Mg3Al [I4/mmm]
functional: ML-r²SCAN
Q_LSP (−ε′/ε″) at 633 nm: 2.06